CaZrO3/Ba0.5Sr0.5Hf0.25Ti0.75O3 on BaZr0.75Ti0.25O3(001); an ML model of a dielectric-dependent hybrid with spin–orbit coupling (remark: this method failed a lab check); valence band offset Ev(CaZrO3) − Ev(Ba0.5Sr0.5Hf0.25Ti0.75O3): -0.68 eV
β-Al1.25In0.5Ga0.25O3/β-Ga2O3 heterojunction, strained to β-Al0.5In0.5GaO3 (010); an ML model of a dielectric-dependent hybrid with spin–orbit coupling (remark: this method failed a lab check); valence band offset Ev(β-Al1.25In0.5Ga0.25O3) − Ev(β-Ga2O3): -0.20 eV
AgNbO3/PbTiO3 heterojunction, strained to PrScO3 (001); an ML model of a dielectric-dependent hybrid with spin–orbit coupling (remark: this method failed a lab check); valence band offset Ev(AgNbO3) − Ev(PbTiO3): -0.27 eV
PbTiO3/LaScO3 on GdScO3(001); an ML model of a dielectric-dependent hybrid with spin–orbit coupling (remark: this method failed a lab check); valence band offset Ev(PbTiO3) − Ev(LaScO3): 1.06 eV
NaSbO3/BaxCa1−xHfO3 (x = 0.5) heterojunction, strained to SrTiO3 (001); an ML model of a dielectric-dependent hybrid with spin–orbit coupling (remark: this method failed a lab check); valence band offset Ev(NaSbO3) − Ev(Ba0.5Ca0.5HfO3): -0.54 eV
SrTi0.75Ge0.25O3/AgTaO3 on SrTiO3(001); an ML model of a dielectric-dependent hybrid with spin–orbit coupling (remark: this method failed a lab check); valence band offset Ev(SrTi0.75Ge0.25O3) − Ev(AgTaO3): -0.40 eV
β-(AlxGa1−x)2O3 (x = 0.375)/β-Al1.5In0.25Ga0.25O3 heterojunction, strained to β-Al1.25Ga0.75O3 (010); an ML model of a dielectric-dependent hybrid with spin–orbit coupling (remark: this method failed a lab check); valence band offset Ev(β-Al0.75Ga1.25O3) − Ev(β-Al1.5In0.25Ga0.25O3): 0.21 eV
NaTaxSb1−xO3 (x = 0.5)/NaxAg1−xSbO3 (x = 0.5) heterojunction, strained to Na0.5Ag0.5SbO3 (001); an ML model of a dielectric-dependent hybrid with spin–orbit coupling (remark: this method failed a lab check); valence band offset Ev(NaTa0.5Sb0.5O3) − Ev(Na0.5Ag0.5SbO3): -1.34 eV
BaSnO3/SrHfO3 heterojunction, strained to Sr0.5Pb0.5Sn0.25Ti0.75O3 (001); an ML model of a dielectric-dependent hybrid with spin–orbit coupling (remark: this method failed a lab check); valence band offset Ev(BaSnO3) − Ev(SrHfO3): -0.26 eV
SrSnO3/AgSbO3 on KTaO3(001); an ML model of a dielectric-dependent hybrid with spin–orbit coupling (remark: this method failed a lab check); valence band offset Ev(SrSnO3) − Ev(AgSbO3): -1.29 eV
β-(AlxIn1−x)2O3 (x = 0.75)/β-AlInxGa1−xO3 (x = 0.25) heterojunction, strained to β-Ga2O3 (010); an ML model of a dielectric-dependent hybrid with spin–orbit coupling (remark: this method failed a lab check); valence band offset Ev(β-Al1.5In0.5O3) − Ev(β-AlIn0.25Ga0.75O3): -0.16 eV
β-Al1.25In0.25Ga0.5O3/β-Al1.25Ga0.75O3 on β-Al0.5Ga1.5O3(010); an ML model of a dielectric-dependent hybrid with spin–orbit coupling (remark: this method failed a lab check); valence band offset Ev(β-Al1.25In0.25Ga0.5O3) − Ev(β-Al1.25Ga0.75O3): -0.08 eV
β-Al0.25In0.5Ga1.25O3/β-Al1.25In0.5Ga0.25O3 heterojunction, strained to β-AlIn0.5Ga0.5O3 (001); an ML model of a dielectric-dependent hybrid with spin–orbit coupling (remark: this method failed a lab check); valence band offset Ev(β-Al0.25In0.5Ga1.25O3) − Ev(β-Al1.25In0.5Ga0.25O3): 0.32 eV
LaGaO3/LaScO3 heterojunction, strained to YInO3 (001); an ML model of a dielectric-dependent hybrid with spin–orbit coupling (remark: this method failed a lab check); valence band offset Ev(LaGaO3) − Ev(LaScO3): 0.03 eV
β-Al1.5Ga0.5O3/β-Al0.75Ga1.25O3 on β-Al0.25Ga1.75O3(010); an ML model of a dielectric-dependent hybrid with spin–orbit coupling (remark: this method failed a lab check); valence band offset Ev(β-Al1.5Ga0.5O3) − Ev(β-Al0.75Ga1.25O3): -0.15 eV
KTaxSb1−xO3 (x = 0.5)/SrTiO3 heterojunction, strained to SrTiO3 (001); an ML model of a dielectric-dependent hybrid with spin–orbit coupling (remark: this method failed a lab check); valence band offset Ev(KTa0.5Sb0.5O3) − Ev(SrTiO3): -0.91 eV